Neural-network predictions for materials that may not exist:

formula, symmetry, method, result
C20H11Br2NO2, P-1, ML-HSE06, ε_inf 3.31
C14H15BrO4S, P-1, ML-r²SCAN, ε_inf 2.81
strontium cadmium selenide Sr5CdSe6, C2/m, ML-r2SCAN and r2SCAN+rVV10, ε_inf 5.26
magnesium yttrium indium selenide Mg2YInSe5, Cmc21, ML-HSE06, ε_inf 6.10
Sr(N3)2, P21/m, ML-r²SCAN, optical dielectric constant calculated with r2SCAN 2.85
TlCuSiTe3, P2221, ML-HSE06, ε_inf 10.5
lithium rhenium nitride Li5ReN4, Pmmn, ML-r2SCANh, ε_inf 4.14
CaZrC2O7, P-1, ML-r²SCAN, optical dielectric constant calculated with r2SCAN 3.17
strontium germanide Sr2Ge, Pnma, ML-r²SCAN, optical dielectric constant calculated with r2SCAN 12.4
Be3As4Se, P-4m2, "ML-HSE06, on the structure from r2SCAN+rVV10", optical dielectric constant ε∞ calculated with HSE06 8.9
potassium sodium lithium arsenide KNaLiAs, P-3m1, ML-r²SCAN, ε_inf 5.89
LiAlSi2N4, Pbca, ML-r²SCAN, ε_inf 4.07
Ba2La2I3BrNF3, P-1, ML-HSE06, ε_inf 3.75
Sr16WSi7O32, P1, ML-HSE06, ε_inf 3.06
Y3Ga5O12, Ia-3d, ML-r²SCAN, ε_inf 3.83
lithium neptunium plutonium fluoride Li2NpPuF8, I-4, ML-r2SCAN+U and HSE06, ε_inf 2.50